{"compound": "trigonal Ca3Au4Zn2", "space_group": "P3m1, trigonal", "method": "ML-r²SCAN", "bulk modulus [GPa]": 62}